Within an ML model of the study of adsorption in HSE06+D4 (starting from r²SCAN's structures), the (110) CsSc3Cu3SnSb5 surface [Pnnm, no. 58] is found to have a HSE06-D4 E_ad of S of -1.64 eV.

Within ML-hybrid DFT (HSE06), CuFeO3 [Cmmm, no. 65] is found to have a predicted band-gap energy of 0.99 eV.

TaMo on amorphous Al2O3 was studied in ML-DFT (r2SCAN) (remark: a learned potential made the glass), where its work per unit area to separate the interface without relaxation equals 2.64 J/m^2.

melt-quenched amorphous S-Sb-Se-Si (19 at.% Sb, 18 at.% Se and 13 at.% Si, balance S) was studied in ML-r²SCAN+D3 (remark: a learned potential made the glass), where its form. energy equals -0.32 eV per atom.